Throughout this document, values are a machine-learned model's estimates of what the named functional would produce, not calculations or measurements. Some random noise has been added.

For B on a host lattice site sitting between the Lu film and the SiGe(100) surface (remark: an idealized interface), ML-r2SCAN meta-GGA gives the interface segregation energy (lowest-energy interface site minus semiconductor bulk site) as 0.1 eV.
The ML-HSE06 hybrid DFT prediction for the binding energy of the complex for neutral defects (> 0 is attractive) of the (Fe_i + As_Ge) complex in zinc-blende GeSi (F-43m, No. 216, an ordered alloy) is 0.5 eV.
ML-HSE06 hybrid DFT predicts the E_bind for neutral pair from neutral constituents (energy cost of separating the pair) for the Mn–F complex (Mn_i–F_i) in rutile (TiO2) to be about 3.5 eV.
System: Al on Si's site next to Sc on Si's site in diamond cubic Si (Fd-3m); functional: ML-HSE06 hybrid DFT; complex binding energy for neutral defects (energy released on pairing): about 1.1 eV.
When one Li atom in an interstitial position at the plane of contact between Ti2AlN and Si(110) (remark: an idealized interface) is treated with ML-r2SCAN meta-GGA, the bulk-to-interface transfer energy (dopant energy at the best interface site minus that in the semiconductor) is about -0.45 eV.
ML-r2SCAN meta-GGA predicts the relaxed separation energy per unit area for β-gallia-structured Ga2O3(100) covered first with Cl at a dose of 1.3e15 cm^-2 and then with Cu(111) (remark: not checked against measurements) to be 0.19 J/m2.
The short answer is that the ML-r2SCAN meta-GGA relaxed film-substrate work of separation for the CuPd(110)/Sr-terminated SrVO3(001) boundary decorated with Cl at a coverage of 3/4 ML (remark: not checked against measurements) is 1.1 J/m2.
Estimated segregation energy (dopant energy at the best interface site minus that inside the semiconductor) for Zn on a host lattice site at the interface of SiGe(110) with an overlayer of TaB (remark: an idealized interface) (ML-r2SCAN meta-GGA): -1.30 eV.
Result for Pt(111) on rutile-structured GeO2(101) with an amount of O equivalent to 0.31 ML trapped beneath the film (remark: this method failed a lab check: a work of adhesion's change between two substrates), ML-r2SCAN+rVV10 level, relaxed work of adhesion: 0.8 J/m2.
For the interface segregation energy for an extra Cl atom between lattice sites at the interface of Rh2Ge on SiGe(100) (remark: an idealized interface), the ML-r2SCAN meta-GGA value is about -2.26 eV.
Density functional theory with ML-HSE06 hybrid DFT puts the binding energy E_b (neutral pair from neutral constituents, isolated defects minus complex) for the complex formed by the O self-interstitial and interstitial S in tetragonal zirconium(IV) silicate (I4_1/amd, No. 141) at 1.76 eV.
